Estimates, from a fitted model

For each compound: ML-estimated room-temperature thermal conductivity [W/(m K)]; ML-estimated formation enthalpy per atom [eV/at.]
SrTe4O9 is 1.2, -1.50
Ag5RbTe3 is 0.19, -0.34
rubidium dibromoiodide (RbIBr2) is 0.50, -1.12
Sn3CoNa3N4 is 3.6, -0.20
NiInTe2 is 3.5, -0.32
Ca5CoSb2 is 1.3, -0.72
HoAgTe2 is 0.9, -1.02
KLaS1.92Se0.08 is 2.4, -2.16
TaAg7Se6 is 0.29, -0.32
FeDy2Gd4Sb2 is 3.5, -0.71
PbCd2Cl8 is 0.56, -1.15
Mg2Si0.18Ge0.82 is 3.9, -0.34
PbBi2K4O7 is 1.0, -1.46
Cd0.2Mn0.8Te is 2.0, -0.51
TbAs0.1P0.9 is 4.7, -1.74
magnesium germanium arsenide (MgGeAs2) is 8, -0.34